Estimated by a model fitted to DFT

Q: What does ML-predicted r2SCAN+rVV10 give for fcc Rh(100) on top of tetragonal Sr2TiO4(001) (remark: this method failed a lab check: work of separation)?
A: The separation work is 1.37 J/m².

Task: estimate the ML-predicted r2SCAN+rVV10 result for cubic SrPd2(100) on top of SiO2(001) [P41212] (remark: this method failed a lab check: work of separation).
Answer: separation work 2.15 J/m²

Q: What does ML-predicted r2SCAN+rVV10 give for hexagonal BN(0001) on top of orthorhombic BaSi2O5(100)?
A: The separation work is 0.3 J/m².

Task: estimate the ML-predicted r2SCAN+rVV10 result for tetragonal Sr2TiO4(001) on top of cubic MnSe(100).
Answer: separation work 1.25 J/m²

Task: estimate the ML-predicted r2SCAN+rVV10 result for Pm-3m Pd3Sn(111) on P63/mmc Zr3Al3C5(0001).
Answer: separation work 3.07 J/m²

Task: estimate the ML-predicted r2SCAN+rVV10 result for C15 ZrW2(110) on top of TaN(10-11) [P-62m].
Answer: separation work 4.09 J/m²

Q: What does ML-predicted r2SCAN+rVV10 give for Pm-3m HfRu(110) on P63/mmc V2GaC(0001)?
A: The separation work is 4.84 J/m².

Q: What does ML-predicted r2SCAN+rVV10 give for Fm-3m Rh(111) on P63mc CdSe(11-20) (remark: this method failed a lab check: work of separation)?
A: The separation work is 1.66 J/m².